Estimated by a model fitted to DFT

crystal  functional  remark  work of separation [J m-2]
cubic HfW₂(111)/hexagonal TaSi₂(101̄0) interface  surrogate r2SCAN+rVV10  -  5.01
P63/mmc V2AlC(10-10) on P4/mmm PdHg(110)  surrogate r2SCAN+rVV10  -  1.66
film of Na(110) on YVO₄(110)  surrogate r2SCAN+rVV10  this method failed a lab check: a work of adhesion's change between two substrates  0.7
monoclinic Ni₃Sn₄(001)/tetragonal SrAu₂O₄(100) interface  surrogate r2SCAN+rVV10  this method failed a lab check: work of separation  2.46
bcc Nb(111)/α-GaGeTe(0001) interface  surrogate r2SCAN+rVV10  this method failed a lab check: work of separation  1.72
MoSi2-type TaNi₂(001)/cubic MgAg(110) interface  surrogate r2SCAN+rVV10  -  3.13
P4/mmm MnPt(001) on Fd-3m Si(111)  surrogate r2SCAN+rVV10  this method failed a lab check: work of separation  3.35
tetragonal Pd₄S(001)/4H SiC(112̄0) interface  surrogate r2SCAN+rVV10  this method failed a lab check: work of separation  3.63
L10 NbIr(101)/rhombohedral NaScO₂(101̄1) interface  surrogate r2SCAN+rVV10  this method failed a lab check: work of separation  1.42
film of Mg(0001) on Pb-terminated PbTiO₃(100)  surrogate r2SCAN+rVV10  this method failed a lab check: a work of adhesion's change between two substrates  0.65
WC-type ZrTe(101̄0)/cubic ScSb(100) interface  surrogate r2SCAN+rVV10  -  0.34
Pnma Fe3C(110) on Fd-3m ZrW2(111)  surrogate r2SCAN+rVV10  -  5.52
B2 TiTc(100)/hexagonal K₃Bi(101̄1) interface  surrogate r2SCAN+rVV10  this method failed a lab check: work of separation  1.26
bcc K(110)/orthorhombic CaTiO₃(010) interface  surrogate r2SCAN+rVV10  this method failed a lab check: work of separation  1
cubic CoAl(110)/rhombohedral Ni₃Se₂(011̄2) interface  surrogate r2SCAN+rVV10  -  2.17
orthorhombic Zr₃AlN(001)/hexagonal Ta₂GaC(0001) interface  surrogate r2SCAN+rVV10  -  3.88
Cmcm LaRh(001) on P63/mmc Sr(10-11)  surrogate r2SCAN+rVV10  -  1.34
cubic CoAl(110)/α-V₃S(110) interface  surrogate r2SCAN+rVV10  -  3.27
orthorhombic Hf₃AlN(001)/orthorhombic Fe₃Al₂Si₄(001) interface  surrogate r2SCAN+rVV10  -  3.65
tetragonal TaTe₄(100)/cubic K₂SnCl₆(110) interface  surrogate r2SCAN+rVV10  this method failed a lab check: work of separation  0.18
tetragonal K₂PdCl₄(201)/rosiaite-type PbSb₂O₆(101̄1) interface  surrogate r2SCAN+rVV10  -  0.41
tetragonal Mo₅Si₃(110)/monoclinic TaSb₂(101̄) interface  surrogate r2SCAN+rVV10  -  2.1
rhombohedral CaPdF₆(011̄2)/perovskite KMgH₃(110) interface  surrogate r2SCAN+rVV10  -  1.18
R-3m Pt2Te3(0001) on P42/nmc Nb4O5(101)  surrogate r2SCAN+rVV10  -  1.15